Surrogate-model predictions

monoclinic HfO2, nearest-neighbour configuration of a single P atom replacing O and one W atom in place of a host Hf atom; ML-HSE06 (remark: shallow levels aren't counted); transition level above valence band (-1/-2): 5.03 eV
wurtzite AlN, Zn occupying one Al site as a nearest neighbour of Si at a site normally held by Al; estimated HSE06 (remark: shallow levels aren't counted); thermodynamic +1/0 level above the valence band: 0.41 eV